Approximate values from a learned model for possibly hypothetical materials (not simulated directly)

Compound & Space group & Theory & Highest plasma frequency [eV] \\
\hline
HfSi2V3 & P4/m, No. 83 & ML-r²SCAN & 3.2 \\
Ca2CoIr2 & Immm & ML-r²SCAN & 5.8 \\
Ag2BaTa2 & I4/mmm, No. 139 & ML-r²SCAN & 4.1 \\
Pd2RhSr4 & C2/m, No. 12 & ML-r²SCAN & 3.0 \\
CaHf3Ga4B8Ru4 & P321 & ML-r²SCAN & 2.6 \\
Ba5Cr3 & C2/m & ML-r²SCAN & 1.5 \\
Y5Au & P4/mmm & ML-r²SCAN & 3.2 \\
In3NiPt5Ti4Zn & P3m1, No. 156 & ML-r²SCAN & 2.3 \\